Estimates, from a fitted model

For each compound: ML-estimated band-gap energy [eV]; ML-estimated coefficient of thermal expansion [ppm/K]; ML-estimated Young's modulus [GPa]; ML-estimated formation enthalpy [eV/atom]; ML-estimated static relative permittivity
K0.4Na1.6CsAs: 0.71 34.4 22.3 -0.51 16.9
Mo0.26W0.74S1.72Se0.28: 1.94 7.5 101 -0.89 11.8
ScClO: 5.73 11.8 71 -3.34 9.4
Mg0.21Mn0.79SiN2: 3.74 4.9 232 -1.10 11.3
K$_{0.8}$Na$_{0.2}$NiF$_{3}$: 5.18 19.2 93 -2.61 6.0
In$_{3}$Te$_{2}$Se: 0.53 19.7 43.2 -0.45 22.5
ZrK$_{4}$Se$_{4}$: 2.78 27.6 18.6 -1.51 6.9
K$_{2}$Al$_{3}$NaS$_{6}$: 4.24 22.3 34.8 -1.53 8.2
ZrTi0.9Si0.1O4: 3.64 7.1 201 -3.49 39.2
Sn$_{2.91}$Ru$_{0.09}$PO$_{5}$F: 3.32 17.9 34.2 -1.93 17.4
NbO$_{10}$Sc$_{3}$Y$_{2}$: 4.08 9.0 216 -3.72 24.0
Ce3Bi3.96Al0.04Pd3: 0.14 14.6 88 -0.95 30.1
Mg(ScO2)2: 5.87 7.5 205 -3.69 12.9
Zr$_{0.9}$Te$_{0.1}$O$_{2}$: 4.59 7.9 199 -3.53 25.7
Be$_{3}$As$_{0.1}$P$_{1.9}$ [Ia$\bar{3}$]: 1.60 8.7 177 -0.48 11.1
Rb$_{3}$AlO$_{3}$: 4.26 21.1 43.0 -2.25 8.8
CoH$_{10}$C$_{4}$O$_{7.84}$S$_{0.16}$: 3.84 24.8 26.4 -0.82 4.01
Co$_{3}$PtI$_{6}$O$_{20}$: 2.75 20.5 55 -0.61 8.3
CaCe$_{2}$O$_{4}$: 3.02 11.4 146 -3.67 22.4
InSb0.19P0.81: 0.92 4.7 77 -0.29 13.9
RbScTe$_{2}$: 1.70 19.1 47.6 -1.43 13.0
MgZnGe$_{3}$O$_{8}$: 5.04 6.5 163 -2.16 9.0
Zn2CdAg4Sn2S9: 1.90 6.1 49.4 -0.51 9.3
Fe0.9Co0.1Br2 [P42/mnm]: 4.04 21.3 26.4 -0.81 6.1